Machine-learning estimates, not calculations

{"compound": "hexagonal MoN(10-10)/orthorhombic ZnSb(100)", "method": "surrogate r2SCAN+rVV10", "remark": "this method failed a lab check: work of separation", "ideal work of separation [J m⁻²]": 1.46}